These notes report only estimates from a machine-learned model of what the named methods would give, not calculations or measurements. Some random noise has been added.

For reference, the ML-estimated HSE06 hybrid DFT complex binding energy for neutral defects (energy cost of separating the pair) for the Ca-Nb pair (Ca_Si–Nb_Si) in Si-I is 3.7 eV.
Evaluating the pair binding energy (positive = bound) for neutral defects for Si-site Br paired with Ge-site In in zinc-blende Si0.5Ge0.5 (No. 216, alloy in an ordered configuration) with ML-estimated HSE06 hybrid DFT gives 1.92 eV.
Modelling the defect in diamond-cubic Ge (Fd-3m) made by adding interstitial Nb to a vacancy decorated with four B on adjacent substitutional sites with ML-estimated HSE06 hybrid DFT, one finds that the incremental binding energy (separate cluster and interstitial minus the combined complex, all neutral) is 4.9 eV.
In this work, the association energy (neutral pair from neutral constituents, positive if bound) for Cr on Si's site next to Ge on Si's site in diamond cubic Si (Fd-3m) at the ML-estimated HSE06 hybrid DFT level is about 0.0 eV.
ML-estimated HSE06 hybrid DFT predicts the binding energy (positive if they attract) (between neutral defects) for a defect pair of substitutional Ca and substitutional Cu in silicon-I to be 2.0 eV.
The ML-estimated HSE06 hybrid DFT prediction for the pairing energy for neutral pair from neutral constituents (positive means attraction) of the O$_{\mathrm{i}}$-Mg$_{\mathrm{Si}}$ complex in diamond cubic Si (Fd$\bar{3}$m) is 1.3 eV.
Q: What is the ML-estimated HSE06 hybrid DFT binding energy E_b (> 0 is attractive) for neutral pair from neutral constituents for the Ta_{Ge}–N_{Ge} center in zinc-blende Si0.5Ge0.5 (an ordered alloy)? A: 1.1 eV.
In this work, the binding energy E_b for neutral pair from neutral constituents (positive = bound) for an interstitial vanadium atom adjacent to an interstitial lithium atom in zinc blende Si0.5Ge0.5 (an ordered alloy) at the ML-estimated HSE06 hybrid DFT level is 0.91 eV.
Within the ML-estimated HSE06 hybrid DFT approximation, the pairing energy for neutral defects (positive means attraction) for the C-Nb pair (C_Ge–Nbᵢ) in α-Ge takes the value about 1.1 eV.
For the Cu_i defect added to a monovacancy with four Be substituted in its first shell in diamond cubic Si, the interstitial binding energy (relative to the existing neutral cluster and a distant neutral interstitial, positive if bound) expected from ML-estimated HSE06 hybrid DFT is 2.2 eV.
Entry for B on Si's site next to S on Ge's site in zinc-blende SiGe (F-43m, an ordered alloy): ML-estimated HSE06 hybrid DFT binding energy (neutral defects, positive means attraction) = about 1.71 eV.
The ML-estimated HSE06 hybrid DFT result for the binding energy (positive if they attract) (between neutral defects) of a pair made of a nickel interstitial and a chlorine interstitial (Niᵢ–Clᵢ) in Si is about 0.39 eV.
The value we adopt for the ML-estimated HSE06 hybrid DFT cumulative binding energy of a vacancy with two N and one In on neighbouring lattice sites in Ge (remark: all defects neutral) is 4.56 eV.
For a system consisting of a Re(Ge)-Y(Si) pair in zinc-blende SiGe (an ordered alloy), the ML-estimated HSE06 hybrid DFT binding energy (positive if they attract) (between neutral defects) is 1.92 eV.
Going by ML-estimated HSE06 hybrid DFT, the association energy (neutral pair from neutral constituents, energy cost of separating the pair) for Ni on Ge's site next to Y on Ge's site in zinc-blende SiGe (F-43m, an ordered alloy) should be about 1.2 eV.
When a silver–gold defect pair ($\mathrm{Ag_{i}}$–$\mathrm{Au_{i}}$) in zinc-blende Si$_{0.5}$Ge$_{0.5}$ (#216, atomically ordered alloy) is treated with ML-estimated HSE06 hybrid DFT, the binding energy for neutral defects (positive if bound) is 0.97 eV.
The short answer is that the ML-estimated HSE06 hybrid DFT incremental interstitial binding energy for the S_i defect held at a vacancy with four Se on neighbouring lattice sites in Ge (germanium) (remark: all defects neutral) is 1.30 eV.
For the neutral-interstitial binding energy of the defect in diamond-cubic Ge (Fd-3m) made by adding one Au atom in an interstitial position to the vacancy-dopant cluster SV, ML-estimated HSE06 hybrid DFT yields 3.74 eV.
